tetragonal LiCu<sub>2</sub>SbS<sub>4</sub> [I-42m]
functional: ML-r2SCAN
ΔE<sub>f</sub>: -0.52 eV/atom

monoclinic Sn<sub>6</sub>GeO<sub>8</sub> [P2<sub>1</sub>]
functional: ML-r2SCAN
ΔE<sub>f</sub>: -1.44 eV/atom

orthorhombic Y<sub>14</sub>Zn<sub>2</sub>PSe<sub>11</sub> [Imm2]
functional: ML-r2SCAN+rVV10
ΔE<sub>f</sub>: -1.84 eV/atom

tetragonal Li<sub>9</sub>Cr<sub>3</sub>Cu<sub>3</sub>Pt<sub>2</sub>N<sub>5</sub> [P4/nmm]
functional: ML-r2SCAN
ΔE<sub>f</sub>: -0.55 eV/atom

monoclinic CeHf<sub>2</sub>N<sub>4</sub> [C2/m]
functional: ML-r2SCAN
ΔE<sub>f</sub>: -1.81 eV/atom

trigonal Sb<sub>3</sub>Sc<sub>3</sub>Mo<sub>2</sub>Se<sub>10</sub>S<sub>3</sub> [P312]
functional: ML-HSE06+D3
ΔE<sub>f</sub>: -1.03 eV/atom

hexagonal Co<sub>6</sub>NiRh [P-6m2]
functional: ML-r2SCAN
ΔE<sub>f</sub>: 0.03 eV/atom

tetragonal TiNb<sub>2</sub>O<sub>6</sub> [P4<sub>2</sub>nm]
functional: ML-r2SCAN
ΔE<sub>f</sub>: -2.98 eV/atom

triclinic Zn<sub>15</sub>BaHf<sub>16</sub>O<sub>48</sub> [P1]
functional: ML-r2SCAN+U
ΔE<sub>f</sub>: -3.00 eV/atom

tetragonal Cs<sub>2</sub>MnPb [P4<sub>2</sub>/m]
functional: ML-HSE06
ΔE<sub>f</sub>: -0.03 eV/atom

hexagonal Ca<sub>7</sub>Ni<sub>8</sub>Ag<sub>3</sub>Pt<sub>8</sub>Au<sub>2</sub> [P6<sub>3</sub>/mmc]
functional: ML-r2SCAN
ΔE<sub>f</sub>: -0.52 eV/atom

tetragonal Al<sub>2</sub>GeS [I-42d]
functional: ML-HSE06
ΔE<sub>f</sub>: -0.47 eV/atom